Machine-learning estimates, not calculations

## Cu$_{3}$TaSe$_{4}$(110)/RuGa$_{2}$(111) interface
ML-estimated r²SCAN+rVV10 results
ideal work of separation: 1.1 J/m²